{"formula": "ScTa₄Ti₂Si₅Ge₂", "sg": "Cmcm, No. 63", "xc": "ML-r2SCAN", "shear modulus [GPa]": 115}
{"formula": "Hf₂MgIn₇Rh₁₀", "sg": "P2₁/m, No. 11", "xc": "ML-PBEsol", "shear modulus [GPa]": 68}
{"formula": "BaAuScS₃", "sg": "P2₁/m, No. 11", "case": "Sᵢ diffusion, path: the easiest", "xc": "ML-r2SCAN+rVV10 on a learned potential's paths", "migration barrier [eV]": 0.64}
{"formula": "monoclinic Y₂MoO₆", "case": "(221) surface", "xc": "ML-r2SCAN", "surface energy [J/m²]": 0.89}
{"formula": "Mn₄Rh₂LiPt", "sg": "I4/mmm, No. 139", "case": "(112) surface", "xc": "ML-r2SCAN", "surface energy [J/m²]": 1.87}
{"formula": "LaAl₃O₄Te₂", "sg": "P4mm, No. 99", "xc": "ML-HSE06", "predicted band gap [eV]": 1.66}
{"formula": "As(0001)/ML MoSi₂N₄ junction", "xc": "ML-r2SCAN+rVV10", "unrelaxed work of separation [J/m²]": 0.26}
{"formula": "HfTiAs", "sg": "Pnma", "case": "(120) surface", "xc": "ML-r2SCAN+rVV10", "work function [eV]": 3.94}
{"formula": "Ce₂Ni₂₁B₆", "sg": "Fm-3m, No. 225", "case": "nickel vacancy diffusion, path: the easiest", "xc": "ML-r2SCAN on a learned potential's paths", "migration barrier [eV]": 1.22}
{"formula": "Mo₃Co₄Si", "sg": "P-6m2, No. 187", "case": "(30-31) surface", "xc": "ML-r2SCAN", "surface energy [J/m²]": 2.78}
{"formula": "LiCaNbO₄", "sg": "P4₃22, No. 95", "xc": "ML-r2SCAN", "bulk modulus [GPa]": 94}
{"formula": "PtCa2", "sg": "Fm-3m", "xc": "ML-PBEsol with spin–orbit coupling", "resistivity at 300 K [μΩ cm]": 16.9}
{"formula": "manganese in aluminum at 550 K", "xc": "ML-r2SCAN", "free energy of segregation to grain boundaries [eV]": -0.10}
{"formula": "TiN(001) on Si2N2O(110) (sinoite structure)", "xc": "ML-r2SCAN+rVV10 with HSE06 band edges", "electron barrier [eV]": 3.67}
{"formula": "monolayer PtSe2 on Y(10-10)", "xc": "ML-r2SCAN+rVV10 with HSE06 band edges", "remark": "this method failed a lab check", "electron barrier [eV]": 1.47}
{"formula": "Li3Cd2SbO6", "sg": "C2/m", "xc": "ML-HSE06", "predicted band gap [eV]": 3.50}
{"formula": "MgMo2C6", "sg": "R-3m", "case": "(11-23) surface", "xc": "ML-r2SCAN", "surface energy [J/m²]": 1.58}
{"formula": "VPt on a Si(001) substrate", "xc": "ML-r2SCAN with HSE06 band edges", "remark": "this method failed a lab check", "electron barrier [eV]": 0.62}
{"formula": "amorphous Ga21In21Te31Se27", "xc": "ML-r2SCAN+rVV10", "remark": "a learned potential made the glass", "formation energy [eV/atom]": -0.42}
{"formula": "orthorhombic Cr₃C₂(001)/orthorhombic Ca₂Si(001) contact", "xc": "ML-r2SCAN+rVV10 with HSE06 band edges", "remark": "this method failed a lab check", "electron barrier [eV]": 0.45}
{"formula": "AgPt5Se8", "sg": "F-43m", "case": "(111) surface", "xc": "ML-PBEsol", "work function [eV]": 5.02}
{"formula": "Si₀.₉Ca₀.₁O₁.₂N₀.₄₇ glass", "xc": "ML-r2SCAN+rVV10", "remark": "a learned potential made the glass", "density [g/cm³]": 2.58}
{"formula": "Ta₂O₅–SiO₂–Al₂O₃ glass (50 mol% Ta₂O₅, 38.7 mol% SiO₂, 11.3 mol% Al₂O₃)", "xc": "ML-r2SCAN+rVV10", "remark": "a learned potential made the glass", "density [g/cm³]": 5.76}
{"formula": "Te₀.₈₁La₀.₁₉O₁.₄₁N₀.₃₃ glass", "xc": "an ML model of a learned potential", "density [g/cm³]": 4.98}
{"formula": "diboron trisulfide", "sg": "R-3, No. 148", "case": "(0001) surface", "xc": "ML-r2SCAN+rVV10", "ionization potential [eV]": 6.38}
{"formula": "HfSc₂Ni₄Bi₂Sb₂", "sg": "I-42m, No. 121", "xc": "ML-r2SCAN", "remark": "without LO-TO splitting", "highest zone-center phonon frequency [cm⁻¹]": 251}
{"formula": "Zn4FeAg10Ge5Se8S12", "sg": "C2", "xc": "ML-r2SCAN", "predicted band gap [eV]": 0.50}
{"formula": "Rh₂Sn on a BP(001) substrate", "xc": "ML-r2SCAN", "interface energy [J/m²]": 0.82}
{"formula": "bilayer HfBr", "xc": "ML-r2SCAN+rVV10", "remark": "this method failed a lab check", "work of separation [J/m²]": 0.288}
{"formula": "SrGeSe2", "sg": "Pmn21", "xc": "ML-r2SCAN+rVV10", "formation energy [eV per atom]": -1.25}
{"formula": "LaCu₅Ga₇", "sg": "Imm2, No. 44", "case": "(001) surface", "xc": "ML-RPBE", "adsorption energy of O by RPBE [eV]": -0.52}
{"formula": "MgNi₁₀TeRh₁₂", "sg": "Fm-3m, No. 225", "xc": "ML-HSE06", "predicted band gap [eV]": 0.00}